These calculated values have been blurred a little, so none is exact.

The hole barrier from the first layer into the second that approximate dielectric-dependent hybrid + spin-orbit coupling assigns to the PbSn₀.₇₅Ti₀.₂₅O₃/CaZrO₃ heterojunction, coherently strained to (001)-oriented LaInO₃ is about 0.82 eV.
Within approximate HSE06 + spin-orbit coupling, the hole barrier from the first layer into the second for Al0.75Ga0.25Sb/Al0.875Ga0.125Sb on GaSb(001) comes to about -0.04 eV.
In the case of the CdTe/InAlSb (In fraction 0.9375) heterojunction, coherently strained to (110)-oriented InSb, the hole barrier from the first layer into the second from approximate HSE06 + spin-orbit coupling is -0.60 eV.
For the In₀.₉₃₇₅Ga₀.₀₆₂₅As₀.₃₇₅Sb₀.₆₂₅/InGaSb (In fraction 0.5625) heterojunction, coherently strained to (001)-oriented In₀.₅₆₂₅Ga₀.₄₃₇₅Sb (remark: a layer has next to no gap), approximate HSE06 + spin-orbit coupling gives the hole barrier from the first layer into the second as about 0.0 eV.
The approximate HSE06 + spin-orbit coupling prediction for the hole barrier from the first layer into the second of the InAlP (In fraction 0.1875)/AlAsP (P fraction 0.0625) heterojunction, coherently strained to (001)-oriented GaAs is about -0.08 eV.
If approximate HSE06 + spin-orbit coupling is used for the Mg₀.₁₂₅Cd₀.₁₂₅Zn₀.₇₅O/MgZnO (Mg fraction 0.3125) heterojunction, coherently strained to (0001)-oriented ZnO (remark: this method failed a lab check: barrier for holes), the resulting hole barrier from the first layer into the second is 0.06 eV.
For the KSbO₃/KTa₀.₅Sb₀.₅O₃ heterojunction, coherently strained to (001)-oriented SrTiO₃, the approximate dielectric-dependent hybrid + spin-orbit coupling hole barrier from the first layer into the second is about 0.38 eV.
